Machine-learning estimates, not calculations

Compound, Functional, Remark, Work of separation [J/m2]
YGe₃(001) on a SrAu₂O₄(100) substrate, ML-estimated r²SCAN+rVV10, this method failed a lab check: work of separation, 3.33
CoSi₂(111) on a TiH₂(112) substrate, ML-estimated r²SCAN+rVV10, -, 2.32
CdP₂(100) on a KTaO₃(110) substrate, ML-estimated r²SCAN+rVV10, -, 0.86
Fe(110) on Hf-terminated SrHfO₃(101), ML-estimated r²SCAN+rVV10, this method failed a lab check: a work of adhesion's change between two substrates, 1.63
CdP₂(100) on a SrO(100) substrate, ML-estimated r²SCAN+rVV10, -, 0.74
NbRu(101) on a CaSO₄(100) substrate, ML-estimated r²SCAN+rVV10, this method failed a lab check: work of separation, 0.85
SiS₂(010) on a LiF(100) substrate, ML-estimated r²SCAN+rVV10, -, 0.21
Im-3m Cs(110) on I4/mmm In(001), ML-estimated r²SCAN+rVV10, -, 0.68